Crystal & Space group & Functional & Result \\
\hline
Sr2MnZnCoO7 & Pnma & ML-PBEsol+U & ε_∞ 7.17 \\
YPaC2 & P-4m2 & ML-r²SCANh & ε_∞ 13.6 \\
Pr3Re2O10 & C2/m & ML-HSE06 hybrid DFT & ε_∞ 5.40 \\
CaFeTi4O10 & Amm2 & ML-r²SCAN+U and HSE06 & ε_∞ 4.63 \\
Ta3Sb3Cl16 & P321 & ML-r²SCAN+rVV10 and HSE06 & ε_∞ 4.46 \\
NaV6SiBO13 & P1 & ML-r2SCAN meta-GGA & ε_∞ 5.85 \\
MgInAlSe4 & I-4 & ML-HSE06 hybrid DFT & ε_∞ 5.35 \\
Sr6CoGa(BO3)6 & R-3 & ML-HSE06 hybrid DFT & ε_∞ 3.18 \\
Ba4CoRe2O12 & R-3m & ML-HSE06 hybrid DFT & ε_∞ 4.56 \\
Ba2CoWO6 & C2/m & ML-r2SCAN meta-GGA & ε_∞ 5.05 \\
SrB2O4 & Pbcn & ML-r2SCAN meta-GGA & electronic part of the relative permittivity at the r²SCAN level 2.63 \\
TlMn15Te8Se8 & C2 & ML-r2SCAN meta-GGA & electronic part of the relative permittivity at the r²SCAN level 7.37 \\